Surrogate-model predictions

{"compound": "monoclinic ZrO2", "system": "sulfur–molybdenum complex (SO–MoZr)", "method": "surrogate HSE06 hybrid DFT", "remark": "shallow levels aren't counted", "transition level above valence band (+4/+2) [eV]": 1.48}
{"compound": "wurtzite GaN", "space_group": "P63mc", "system": "interstitial Co next to interstitial Fe", "method": "ML-HSE06 hybrid DFT", "binding energy (positive if they attract) (between neutral defects) [eV]": 0.41}
{"compound": "zinc blende GaAs", "space_group": "F-43m", "system": "selenium–oxygen complex (SeAs–OAs)", "method": "estimated HSE06 hybrid DFT", "remark": "shallow levels aren't counted", "transition level above valence band (+2/0) [eV]": 0.54}
{"compound": "alpha-quartz GeO2", "system": "titanium–tellurium complex (TiGe–TeO)", "method": "ML-estimated HSE06 hybrid DFT", "binding energy (positive if they attract) (between neutral defects) [eV]": 0.21}
{"compound": "3C-SiC", "system": "fluorine–nitrogen complex (F_i–N_C)", "method": "ML-estimated HSE06 hybrid DFT", "remark": "shallow levels aren't counted", "transition level above valence band (+2/0) [eV]": 0.28}
{"compound": "HfO2", "space_group": "Pca2_1", "system": "copper–lutetium complex (Cu_i–Lu_Hf)", "method": "ML-estimated HSE06 hybrid DFT", "remark": "shallow levels aren't counted", "transition level above valence band (+2/+1) [eV]": 0.68}
{"compound": "zinc blende BAs", "space_group": "F-43m", "system": "Ge_i diffusion, doubly positive", "method": "ML-predicted HSE06 hybrid DFT", "migration barrier [eV]": 2.03}
{"compound": "diamond-cubic Ge", "space_group": "Fd-3m", "system": "Ga on Ge's site next to interstitial Fe", "method": "ML-predicted HSE06 hybrid DFT", "binding energy (positive if they attract) (Ga_Ge(-1) + Fe_i(+1) + h⁺ → Ga_Ge–Fe_i(+1)) [eV]": 0.53}
{"compound": "wurtzite AlN", "space_group": "P6_3mc", "system": "vacancy–iron complex (VAl–FeAl)", "method": "estimated HSE06 hybrid DFT", "binding energy (positive if they attract) (Fe_Al(0) + v_Al(-1) → Fe_Al–v_Al(-1)) [eV]": 0.38}
{"compound": "2H-MoS2", "system": "phosphorus–arsenic complex (PS–AsS)", "method": "estimated HSE06 hybrid DFT", "binding energy (positive if they attract) (As_S(0) + P_S(-1) → As_S–P_S(-1)) [eV]": 0.18}
{"compound": "beta-Si3N4", "space_group": "P63/m", "system": "Hf on Si's site next to interstitial Li", "method": "surrogate HSE06 hybrid DFT", "binding energy (positive if they attract) (Fermi level at the conduction band's bottom) [eV]": 0.29}
{"compound": "corundum (Al2O3)", "system": "copper–strontium complex (Cu_i–Sr_Al)", "method": "estimated HSE06 hybrid DFT", "binding energy (positive if they attract) (Sr_Al(0) + Cu_i(+2) → Sr_Al–Cu_i(+2)) [eV]": 1.12}